Crystal & Space group & Case & Theory & Remark & Result \\
\hline
Hf2GeO6 & Pbcn & at 300 K & ML-r²SCAN & - & median mean free path of heat carriers 54 nm \\
monoclinic Rb₂Cr₂TcW₂O₁₃ & C2/m & - & ML-r²SCAN & - & molecular-field ordering temperature 307 K \\
Lu4GaPbC2 & P-6m2 & - & ML-r²SCAN & - & optical reflectivity R at 450 nm 41.0 % \\
rhombohedral Ba₃Mg₂Sc₂Zn₂Cu₁₂ & R3m & - & ML-r²SCAN & - & energy change from FM to the most stable non-FM ordering -1 meV per magnetic atom \\
rhombohedral LaScSb₂ & R3̄m & - & ML-r2SCAN+rVV10 & - & unscreened Drude ħω_p 2.04 eV \\
tetragonal La₅O₂NSe₄ & I4₁22 & - & ML-r²SCAN & - & elastic constant C13 45 GPa \\
tetragonal Ru₃In & P4/mmm & - & ML-r²SCAN & - & magnitude of the spin polarization at the Fermi level 3.1 % \\
orthorhombic PtSrInSn & Amm2 & - & ML-r²SCAN & - & width of the photon-energy range with hyperbolic dispersion 0.000 eV \\
Ge₁₄P₃₅Se₅₁ glass & - & - & ML-r2SCAN+rVV10 & a learned potential made the glass & bond length (mean) 2.332 Å \\
triclinic MnAlCl₆ & P1 & - & ML-r2SCAN+rVV10 & - & energy of the next same-spin conduction band above the lowest conduction band 3.23 eV \\
tetragonal BaPt₂CuGe & P4/nmm & - & ML-r²SCAN & - & Fermi-level density of states g(E_F) in the presence of SOC 0.412 per eV per atom \\
CrCO3 & Pnma & - & ML-HSE06 & - & predicted min. direct gap 3.41 eV \\